Within ML-r2SCAN+rVV10, the Hf-Cu-Bi compound HfCuBi in Pnma is found to have an atomisation energy per atom including spin-orbit effects of 4.21 eV per atom. Within ML-r2SCAN meta-GGA, Ba12V2B2Pt11 in R-3c is found to have an atomisation energy per atom including spin-orbit effects of 4.51 eV per atom. Within ML-r2SCAN meta-GGA, Sr4Ag2Te2Pd7 in C2/m is found to have an atomisation energy per atom including spin-orbit effects of 3.75 eV per atom. the Zr-Ni-Ga compound ZrNiGa5 in P4/mmm was studied in ML-r2SCAN meta-GGA, where its atomisation energy per atom including spin-orbit effects equals 3.83 eV per atom. Within ML-r2SCAN meta-GGA, Ba6Cu27SnBi3Pd12 in R3m is found to have an atomisation energy per atom including spin-orbit effects of 3.75 eV per atom. the Ba-Zn-Al compound Ba2Zn7Al12 in P-6 was studied in ML-r2SCAN meta-GGA, where its atomisation energy per atom including spin-orbit effects equals 2.81 eV per atom. Within ML-r2SCAN+rVV10, Hg2Sm2F7 in P-1 is found to have an atomisation energy per atom including spin-orbit effects of 4.85 eV per atom. Ag3AuSeO in I2_13 was studied in ML-r2SCAN meta-GGA, where its atomisation energy per atom including spin-orbit effects equals 3.06 eV per atom. Within ML-r2SCAN meta-GGA, bismuth copper oxide (BiCuO2) in Pm is found to have an atomisation energy per atom including spin-orbit effects of 3.66 eV per atom. the Ba-Ti-In-Ru compound Ba3Ti5In7Ru6 in Pmma was studied in ML-r2SCAN meta-GGA, where its atomisation energy per atom including spin-orbit effects equals 4.37 eV per atom. Within ML-r2SCAN meta-GGA, NaEuRhMoO6 in F-43m is found to have an atomisation energy per atom including spin-orbit effects of 5.29 eV per atom. SrTeS3 in Pna21 was studied in ML-r2SCAN+rVV10, where its atomisation energy per atom including spin-orbit effects equals 3.68 eV per atom. silver tantalum tin sulfide (AgTaSnS5) in C2/c was studied in ML-r2SCAN meta-GGA, where its atomisation energy per atom including spin-orbit effects equals 4.19 eV per atom. Within ML-r2SCAN+rVV10, cesium lithium cerium sulfide (CsLiCe2S4) in Cmcm is found to have an atomisation energy per atom including spin-orbit effects of 4.98 eV per atom. indium tin chloride (InSnCl3) in R-3 was studied in ML-r2SCAN+rVV10, where its atomisation energy per atom including spin-orbit effects equals 2.99 eV per atom. magnesium gold oxide (Mg4AuO3) in Cmmm was studied in ML-r2SCAN+rVV10, where its atomisation energy per atom including spin-orbit effects equals 4.72 eV per atom.